Fm-3m Li2Te (110) deposited on P6_3mc CdBr2 (0001) / ML-r2SCAN+rVV10 with HSE06 band edges / valence offset (film less substrate): 2.77 eV
C3H9Cl3GaSb (space group #62) / ML-r2SCAN+rVV10 / bulk modulus: 9.8 GPa
melt-quenched amorphous Si0.62Y0.22Ta0.16O1.09N0.587 / ML-HSE06 (remark: a learned potential made the glass) / predicted gap with tail states: 3.79 eV
Ga3BN4 (space group #129) / ML-HSE06 / predicted band gap: 2.50 eV
pyrochlore In2Ru2O7, In and Ru on each other's sites, charge: 0 / ML-r2SCAN / energy to exchange two nearby atoms: 2.19 eV
La2Rh3Ga2 (space group #63) / ML-r2SCAN / shear modulus: 25.8 GPa
melt-quenched amorphous Ge10Sb20Te70 / ML-r2SCAN with HSE06's shift (remark: a learned potential made the glass; this method failed a lab check) / predicted Tauc gap: 0.54 eV
K3CaCr2Te6 (space group C2/m) / ML-r2SCAN+rVV10 / plasma frequency: 1.29 eV
TaNi2 on Si(110), with segregated Er / ML-r2SCAN with HSE06 band edges (remark: this method failed a lab check; 4f levels left out) / electron barrier: 0.39 eV
Hf2Ga/AlGaAs2 (001) Schottky contact / ML-r2SCAN with HSE06 band edges (remark: this method failed a lab check) / electron barrier: 0.81 eV
CaGe/α-Ga2O3 (0001) Schottky contact / ML-r2SCAN with HSE06 band edges (remark: this method failed a lab check) / electron barrier: 0.05 eV
AgGaZrTe4 (space group #129) / ML-r2SCAN+rVV10 / energy of formation: -0.49 eV per atom
Ta3CuTe8Pt7WSe14 (space group #139), (110) slab / an ML model of the study of adsorption in HSE06+D4 (starting from r2SCAN's structures) / adsorption energy of OH by HSE06+D4: -0.14 eV
Fm-3m Ag (110)/C2/c Ta2S5 (111) interface / ML-r2SCAN+rVV10 (remark: this method failed a lab check) / work of separation: 0.95 J/m²
U2VSe6 (space group #12), (10-1) slab / ML-r2SCAN+rVV10 / surface energy: 0.40 J/m²
melt-quenched amorphous Ge16As26P15Se43 / ML-r2SCAN with HSE06's shift (remark: a learned potential made the glass; this method failed a lab check) / predicted Tauc gap: 1.27 eV